SrLaIn (space group P4/nmm, #129) by ML-r2SCAN -> rms Fermi velocity 2.74 ×10⁵ m/s
SbIr₄Pt₂Au₂ (space group R-3m, #166) by ML-r2SCAN -> rms Fermi velocity 4.45 ×10⁵ m/s